Machine-learning estimates, not calculations

zircon-type ZrSiO4 (I41/amd), chlorine interstitial migration, charge state +3; ML-estimated DFT (r2SCAN); migration barrier: 1.07 eV
MgO (Fm-3m), Be on Mg's site next to interstitial Fe; ML-estimated hybrid DFT (HSE06); binding energy (positive if they attract) (Fermi level at the valence band's top): 0.67 eV
zinc-blende Si0.5Ge0.5 (F-43m), carbon–beryllium complex (C_Si–Be_Si), an ordered alloy; ML-predicted hybrid DFT (HSE06); binding energy (positive if they attract) (Be_Si(-2) + C_Si(0) → Be_Si–C_Si(-2)): -0.03 eV
α-quartz SiO2 (P3221), germanium interstitial migration, charge state -2; estimated DFT (r2SCAN); migration barrier: 1.01 eV
beta-Ga2O3, manganese–sulfur complex (Mn_i–S_O); surrogate hybrid DFT (HSE06) (remark: shallow levels aren't counted); transition level above valence band (+6/+5): 0.29 eV
monoclinic HfO2 (P21/c), phosphorus–beryllium complex (P_O–Be_Hf); ML-hybrid DFT (HSE06); binding energy (positive if they attract) (Fermi level at the conduction band's bottom): 0.45 eV
InGaZnO4 (P2/m), tungsten–phosphorus complex (W_Zn–P_O), an ordered alloy; estimated hybrid DFT (HSE06); binding energy (positive if they attract) (between neutral defects): 1.91 eV
2H-MoS2, complex formed by vanadium in an interstitial position and a sodium-for-molybdenum substitution; estimated hybrid DFT (HSE06) (remark: shallow levels aren't counted); transition level above valence band (0/-1): 0.6 eV
anatase TiO2, fluorine–aluminum complex (F_i–Al_Ti); ML-estimated hybrid DFT (HSE06); binding energy (positive if they attract) (Al_Ti(-1) + F_i(+1) → Al_Ti–F_i(0)): 0.7 eV
θ-Al2O3 (C2/m), potassium–arsenic complex (K_Al–As_O); ML-estimated hybrid DFT (HSE06) (remark: shallow levels aren't counted); transition level above valence band (+3/+2): 1.13 eV
hexagonal BN, lithium–fluorine complex (Li_i–F_i); surrogate hybrid DFT (HSE06); binding energy (positive if they attract) (Fermi level at the conduction band's bottom): 0.82 eV
CaF2 (Fm-3m), hafnium–arsenic complex (Hf_Ca–As_F); surrogate hybrid DFT (HSE06); binding energy (positive if they attract) (As_F(-2) + Hf_Ca(0) → As_F–Hf_Ca(-2)): 1.4 eV
AlN, titanium–sodium complex (Ti_Al–Na_Al); ML-estimated hybrid DFT (HSE06); binding energy (positive if they attract) (Na_Al(-1) + Ti_Al(+1) → Na_Al–Ti_Al(0)): 0.92 eV
Ge, vacancy–beryllium complex (V_Ge–Be_Ge); estimated hybrid DFT (HSE06); binding energy (positive if they attract) (Be_Ge(-2) + v_Ge(0) → Be_Ge–v_Ge(-2)): 0.47 eV
monoclinic ZrO2, fluorine–carbon complex (F_O–C_Zr); surrogate hybrid DFT (HSE06); binding energy (positive if they attract) (between neutral defects): 1.57 eV
cubic BAs, tin–barium complex (Sn_B–Ba_B); estimated hybrid DFT (HSE06); binding energy (positive if they attract) (between neutral defects): 1.09 eV
hafnon (HfSiO4), oxygen–germanium complex (O_Si–Ge_Si); estimated hybrid DFT (HSE06) (remark: shallow levels aren't counted); transition level above valence band (-2/-4): 5.62 eV
A-La2O3, carbon–carbon complex (C_i–C_O); ML-predicted hybrid DFT (HSE06) (remark: shallow levels aren't counted); transition level above valence band (+4/+2): 2.44 eV
sinoite (Si2N2O), scandium–fluorine complex (Sc_Si–F_N); ML-hybrid DFT (HSE06); binding energy (positive if they attract) (Fermi level at the valence band's top): 1.63 eV
rutile SnO2, manganese–tantalum complex (Mn_i–Ta_Sn); ML-predicted hybrid DFT (HSE06); binding energy (positive if they attract) (Ta_Sn(+1) + Mn_i(+1) → Ta_Sn–Mn_i(+2)): -0.15 eV
ordered Hf0.5Zr0.5O2 (Pc), chromium–vacancy complex (Cr_i–V_O), an ordered alloy; ML-estimated hybrid DFT (HSE06); binding energy (positive if they attract) (v_O(+1) + Cr_i(+1) → v_O–Cr_i(+2)): 1.06 eV
InP, titanium interstitial migration, charge state +1; ML-predicted DFT (r2SCAN); migration barrier: 1.29 eV
Si3N4 (P63/m), Pt migration by the interstitial mechanism, β-phase, charge +2; ML-estimated DFT (r2SCAN); migration barrier: 0.61 eV
rhombohedral LiTaO3 (R3c), sulfur interstitial migration, charge state +2; estimated hybrid DFT (HSE06); migration barrier: 1.46 eV
Cu2O (Pn-3m), titanium–hafnium complex (Ti_Cu–Hf_Cu); ML-predicted hybrid DFT (HSE06); binding energy (positive if they attract) (Fermi level at the valence band's top): -0.3 eV
hcp Ti (P63/mmc), diffusion of titanium-site chlorine via titanium vacancies; estimated DFT (r2SCAN); migration barrier: 1.07 eV
4H-SiC, iron–silicon complex (Fe_i–Si_C); ML-estimated hybrid DFT (HSE06) (remark: shallow levels aren't counted); transition level above valence band (+3/+2): 0.08 eV
2H-WS2 (P63/mmc), O on S's site next to interstitial Co; ML-predicted hybrid DFT (HSE06) (remark: shallow levels aren't counted); transition level below conduction band (+1/0): 0.28 eV
Si, palladium–gold complex (Pd_Si–Au_Si); surrogate hybrid DFT (HSE06) (remark: shallow levels aren't counted); transition level above valence band (-1/-2): 1.08 eV
cubic Sc2O3 (Ia-3), interstitial K next to interstitial Li; ML-estimated hybrid DFT (HSE06); binding energy (positive if they attract) (K_i(+1) + Li_i(-1) → K_i–Li_i(0)): 0.69 eV
tetragonal GeO2, lithium–vacancy complex (Li_i–V_O); ML-estimated hybrid DFT (HSE06) (remark: shallow levels aren't counted); transition level above valence band (+3/+1): 2.01 eV
α-BeO, lithium–indium complex (Li_i–In_Be); surrogate hybrid DFT (HSE06) (remark: shallow levels aren't counted); transition level below conduction band (+2/0): 3.44 eV